Estimated by a model fitted to DFT

Crystal; Theory; Remark; Work of separation (WoS) [J m-2]
Ta(100) (Im-3m)/Ag2SiO3(001) (P212121) interface; ML-predicted r2SCAN+rVV10; this method failed a lab check: work of separation; 3.43
NbB(111) (Cmcm)/YMg(100) (Pm-3m) interface; ML-predicted r2SCAN+rVV10; -; 3.19
Fm-3m ThN(100) on C2221 Y3TaO7(100); ML-predicted r2SCAN+rVV10; this method failed a lab check: work of separation; 1.65
Hf3Al3C5(0001) (P63/mmc)/PaIr3(100) (Pm-3m) interface; ML-predicted r2SCAN+rVV10; -; 4.63